the La–amorphous Al₂O₃ interface was studied in ML-DFT (r2SCAN) (remark: a learned potential made the glass), where its unrelaxed work of separation equals 3.2 J/m². Within ML-r2SCAN+rVV10, Fr₂K₂CaO₂ (francium potassium calcium oxide) in C2/m, monoclinic is found to have a plasma frequency of 2.0 eV.